Estimates for ideal, clean interfaces

| compound | functional | remark | work of separation [J/m²] |
|---|---|---|---|
| R-3m CuGaO2(01-12) on F-43m TiPtSn(100) | estimated r²SCAN+rVV10 | - | 1.47 |
| C2/m Ti8Se3(20-1) on Im-3m Ta(110) | estimated r²SCAN+rVV10 | - | 4.24 |
| Pnnm In4Se3(010) on I-42d MgSiAs2(001) | estimated r²SCAN+rVV10 | - | 0.45 |
| hexagonal LiPd(10-10) on top of orthorhombic CaZrO3(010) | estimated r²SCAN+rVV10 | this method failed a lab check: work of separation | 1.7 |
| Ir(111)/Sr-terminated SrZrO3(010) interface | estimated r²SCAN+rVV10 | this method failed a lab check: a work of adhesion's change between two substrates | 1.11 |
| trigonal Sb2Te(0001) on top of trigonal Ho2O2Se(0001) | estimated r²SCAN+rVV10 | this method failed a lab check: work of separation | 0.28 |
| C15 LuIr2(111) on top of half-Heusler ThNiSn(110) | estimated r²SCAN+rVV10 | this method failed a lab check: work of separation | 3.51 |
| hexagonal Zn(0001) on top of tetragonal Hf3Si2(110) | estimated r²SCAN+rVV10 | - | 3.12 |
| P42/nmc Nb4O5(100) on Pm-3m ZrIr3(100) | estimated r²SCAN+rVV10 | - | 4.53 |
| cubic Rb2S(110) on top of trigonal MgCl2(0001) | estimated r²SCAN+rVV10 | - | 0.2 |
| hexagonal MoN(10-10) on top of cubic CsCl(100) | estimated r²SCAN+rVV10 | this method failed a lab check: work of separation | 1.05 |
| P63/mmc BN(0001) on Fm-3m K2S(111) | estimated r²SCAN+rVV10 | - | 0.24 |
| Sc(0001)/Sr-terminated SrHfO3(010) interface | estimated r²SCAN+rVV10 | this method failed a lab check: a work of adhesion's change between two substrates | 1.44 |
| cubic CaTe(100) on top of hexagonal CdS(11-20) | estimated r²SCAN+rVV10 | - | 0.39 |
| orthorhombic V6Si5(011) on top of tetragonal Mo2B(101) | estimated r²SCAN+rVV10 | - | 4.74 |
| orthorhombic RuB2(100) on top of trigonal SiO2(10-10) | estimated r²SCAN+rVV10 | this method failed a lab check: work of separation | 2.55 |